README: all listed values are machine-learned estimates of what the stated method would give and should not be cited as calculations or measurements. Some random noise has been added.

The short answer is that the surrogate r²SCAN+rVV10 relaxed adhesion energy (work per area to split the interface, minimized over which surface keeps the impurity) for the K(110)/FeB-structured TiSi(001) interface with H at a coverage of 0.86 ML (remark: this method has passed no lab check, and failed one on pairs that react) is 1.16 J m-2.
Surrogate hybrid DFT (HSE06) pair binding energy for neutral pair from neutral constituents (energy released on pairing) for a vacant oxygen site neighboring niobium replacing scandium in cubic Sc₂O₃ (Ia-3, No. 206): about -0.64 eV.
Modelling Cd on Si's site next to Ge on Si's site in diamond cubic Si (Fd-3m) with surrogate hybrid DFT (HSE06), one finds that the binding energy (positive if they attract) (between neutral defects) is 0.2 eV.
Checked the surrogate DFT (r2SCAN) work of separation (relaxed separated slabs minus the joined interface, per unit area, with the impurity on its preferred side) for the In(101)/Hf-terminated orthorhombic perovskite-structured SrHfO3(101) interface with 8.3 S atoms per square nanometre (remark: not checked against measurements) and got 0.5 J m-2.
For reference, the surrogate hybrid DFT (HSE06) interstitial trapping energy for Ge containing one Mo atom in an interstitial position attached to a vacant site bordered by three Ga in substitutional positions (remark: all defects neutral) is 2.6 eV.
Result for a film of CuPd(110) on rutile-structured MgF2(101) with S at 3.0 atoms per nm² at the interface (remark: this method failed a lab check: a work of adhesion's change between two substrates), surrogate r²SCAN+rVV10 level, relaxed separation energy per unit area: 0.2 J m-2.
The surrogate r²SCAN+rVV10 data give the interfacial work of separation for NiAl(110) bonded to Ti-terminated aluminium diboride-structured TiB2(0001) with an amount of O equivalent to 1/3 ML in between (remark: this method has passed no lab check, and failed one on pairs that react) as about 1.7 J m-2.
Going by surrogate DFT (r2SCAN), the relaxed work of adhesion for a layer of Ce(111) on a substrate of α-MoB-structured MoB(110) with a sheet density of 5.4e14 O atoms per cm² sandwiched between them (remark: not checked against measurements) should be 1.81 J m-2.
As for aluminum replacing gallium adjacent to bromine replacing arsenic in CuAu-I ordered In0.5Ga0.5As (alloy in an ordered configuration), the binding energy (positive if bound) for neutral pair from neutral constituents with surrogate hybrid DFT (HSE06) comes out at 0.12 eV.
For reference, the surrogate hybrid DFT (HSE06) Eb for neutral defects (positive means attraction) for Re on Ti's site next to interstitial Ta in rutile TiO2 (P42/mnm) is 2.2 eV.
